# Predictions of a model fitted to DFT for real and hypothetical materials (not calculations)

[ML-r2SCAN+rVV10] In(001) covered by SrHg(100), lattice match 3 (remark: this method failed a lab check): ideal work of separation (W_sep) = 1.40 J/m^2